Approximate values from a learned model (not calculations)

With ML-r²SCAN, we obtain for K₃IrO₂(CP)₄ [P1̄] an elastic constant (C33) of 38 GPa.
With ML-r²SCAN, we obtain for BaLa₄Al₄TiO₁₅ [Cmmm] an elastic constant (C33) of 362 GPa.
With ML-r²SCAN, we obtain for MgRu(AsO₄)₂ [R3m] an elastic constant (C33) of 162 GPa.
Calculations on Bi₂GeS [R3̄m] with ML-r²SCAN yield an elastic constant (C33) of 83 GPa.